Within ML-HSE06 hybrid DFT, K2SrPaSe4 (P2/m) is found to have a predicted band gap of 2.24 eV.